These calculated values have been blurred a little, so none is exact.

If you need the upper bound for the barrier height of long-range 3-D migration for P_i migration in bulk 2H-WS2 (-1 charge state), approximate r²SCAN gives about 4.47 eV.
Based on approximate HSE06, the complex binding energy (isolated defects minus complex) for Te_As• + V_Al′′′ ⇌ (Te_As-V_Al)′′ for the V_Al–Te_As center in aluminum arsenide (AlAs) (remark: v_Al can rearrange into a lower defect) is estimated at 1.73 eV.
Approximate HSE06+SOC electron barrier height shift for As for Si in plane 5 (site 1, with 4 Si as neighbours) at a contact of amorphous Ti0.50Si0.50 on Si, sample 14: -0.7 eV.
For tin occupying Ge or Si lattice sites at the interface of Si0.5Ge0.5 on (111)-oriented silicon (1.95×10¹⁴ per cm²) (remark: the alloy is an ordered stand-in), we find the approximate HSE06 ΔE (substituting for Ge in bulk Si0.5Ge0.5, relative to the main interface site) to be 0.02 eV.
Result for diffusion of the Cr_Pt-V_Pt complex in Pt (remark: In r2SCAN the guest polarises the host, so that the supercell has 14 Bohr magnetons at the lowest form, and 8 at the saddle), approximate r²SCAN level, Q (diffusion): 1.65 eV.
The value we adopt for the approximate HSE06+SOC band offset CBM(CdS) − CBM(MgS0.5Se0.5) of the MgS1−xSex (x = 0.5)/CdS heterojunction (substrate: InP(001)) is about -1.31 eV.
Applied to Ni_i migration in corundum Al2O3 (neutral), approximate r²SCAN gives the energy barrier for three-dimensional migration as about 1.17 eV.
Applied to the V_Si–As_Si center in Si, approximate r²SCAN gives the E(d = 3.85 Å) − E(nearest pair) for q = +1 (lowest found) as 1.0 eV.
Checked the approximate r²SCAN complex binding energy (isolated defects minus complex) for In_Hf′ + Li_i• ⇌ (In_Hf-Li_i)× for the Li_i–In_Hf center in m-HfO2 and got 0.76 eV.
Result for ZrNCl on SbI3, approximate r²SCAN+rVV10 with HSE06 band edges level, band offset CBM(ZrNCl) − CBM(SbI3): -0.76 eV.
